Task: estimate the ML-DFT (r2SCAN) result for HoOCl (space group P4/nmm).
Answer: Young's modulus 104 GPa